{"formula": "YBO2Se", "sg": "Cmc21", "case": "Zn on B's site", "xc": "ML-hybrid DFT (HSE06)", "remark": "further charges may be stable", "transition level above valence band (0/-1) [eV]": 0.31}
{"formula": "InNb4Y4PC3S2", "sg": "#123", "xc": "ML-DFT (r2SCAN)", "shear modulus [GPa]": 75}
{"formula": "amorphous 58HfO2·42TeO2", "xc": "ML-r2SCAN+rVV10", "remark": "a learned potential made the glass", "formation energy [eV/atom]": -2.61}
{"formula": "amorphous Zr53Y32Ga15 oxide", "xc": "ML-r2SCAN+rVV10", "remark": "a learned potential made the glass", "formation energy [eV/atom]": -3.52}
{"formula": "Ti15Ca8SiO40", "sg": "#8", "xc": "ML-DFT (r2SCAN)", "energy of formation [eV/atom]": -3.38}
{"formula": "a-Mo71Ni17Te12", "xc": "ML-DFT (r2SCAN)", "remark": "a learned potential made the glass", "density [g/cm³]": 9.51}
{"formula": "BeB2N2", "sg": "#166", "xc": "ML-G0W0 with spin-orbit coupling", "estimated band gap [eV]": 3.20}
{"formula": "Zn2La4Si3N", "sg": "#123", "case": "neutral N vacancy defect (Vac_N), in the nitrogen-rich limit", "xc": "ML-DFT (r2SCAN)", "defect formation energy [eV]": 2.80}
{"formula": "amorphous Ti70Cu18Hf12 oxide", "xc": "ML-r2SCAN+rVV10", "remark": "a learned potential made the glass", "formation energy [eV/atom]": -3.12}
{"formula": "Tc3Y11Li15N25", "sg": "#59", "xc": "ML-r2SCAN, quasi-harmonic to first order", "mean linear thermal expansion at 300 K by r2SCAN [10⁻⁶/K]": 10.9}
{"formula": "ordered Ba0.25Sr0.75O", "sg": "#65", "case": "Ba-site Pm (Pm_Ba), growth conditions most conducive to defect formation", "xc": "ML-r2SCAN with HSE06 band edges", "remark": "further charges may be stable", "formation energy with Fermi level in mid gap [eV]": -1.74}
{"formula": "amorphous Mg46Sb29Al25 oxide", "xc": "an ML model of a learned potential", "density [g/cm³]": 3.74}
{"formula": "Ga2Cd3Te6", "sg": "#5", "case": "neutral Te vacancy defect (Vac_Te), in the tellurium-rich limit", "xc": "ML-r2SCAN+rVV10", "defect formation energy [eV]": 2.09}
{"formula": "HgBTaO5", "sg": "#14", "case": "neutral O vacancy defect (Vac_O), in the oxygen-rich limit", "xc": "ML-DFT (r2SCAN)", "defect formation energy [eV]": 2.73}
{"formula": "Mg (0001)/LiGaO2 (010) stack", "xc": "ML-r2SCAN+rVV10 with HSE06 band edges", "electron barrier [eV]": 0.79}
{"formula": "In0.375Al0.625Sb/In0.5Al0.5As0.5Sb0.5 on InP(001)", "xc": "ML-HSE06 + spin-orbit coupling", "remark": "this method failed a lab check", "electron barrier from the first layer into the second [eV]": -0.09}
{"formula": "Sr2SnO4", "sg": "P42/ncm", "case": "interstitial Zn", "xc": "an ML model of the study of a defect (r2SCAN, against HSE06's band edges, with one trapped carrier's self-interaction removed)", "remark": "further charges may be stable", "defect's formation energy in mid-gap, under the growth that favours it [eV]": 1.56}
{"formula": "Sr2ZnI6", "sg": "P-1", "case": "(010) surface", "xc": "ML-DFT (r2SCAN)", "surface energy [J/m2]": 0.10}
{"formula": "a-ZrO2/largely disordered TlZn interface, with 4.5 O/nm² at the interface", "xc": "ML-DFT (r2SCAN)", "remark": "a learned potential made the glass", "unrelaxed work of separation [J/m²]": 2.67}
{"formula": "In4AsP3", "sg": "P-43m", "case": "Ge on P's site, in the growth that favours it most", "xc": "ML-r2SCAN+rVV10 with HSE06 band edges", "remark": "further charges may be stable", "formation energy with Fermi level in mid gap [eV]": 0.71}
{"formula": "Co2BaKBr8", "sg": "#2", "xc": "ML-hybrid DFT (HSE06)", "estimated band gap [eV]": 0.59}
{"formula": "Rh10Ir4Cu2Nb15 (21-37)", "sg": "#166", "xc": "ML-r2SCAN+rVV10", "surface energy [J/m2]": 2.72}
{"formula": "Pnma SnS(100) on C2/c YNbO4(010)", "xc": "ML-r2SCAN+rVV10 with HSE06 band edges", "valence offset (film less substrate) [eV]": 3.58}
{"formula": "a-ZrO2/crystalline Ta3Al interface, with 7 O/nm² at the interface", "xc": "ML-DFT (r2SCAN)", "remark": "a learned potential made the glass", "unrelaxed work of separation [J/m²]": 2.78}